Machine-learning estimates, not calculations

W (110)/KBr (110) by surrogate r²SCAN+rVV10 (remark: this method failed a lab check: a work of adhesion's change between two substrates) -> interfacial work of separation 0.58 J m⁻²
CoAl (110)/TaSi2 (11−21) by surrogate r²SCAN+rVV10 (remark: this method has passed no lab check, and failed one on pairs that react) -> interfacial work of separation 3.58 J m⁻²